Estimated by a model fitted to DFT

compound  functional  remark  work of separation [J/m^2]
molybdenum mononitride (0001) covered by cerium(111)  surrogate r2SCAN+rVV10  this method has passed no lab check, and failed one on pairs that react  4.15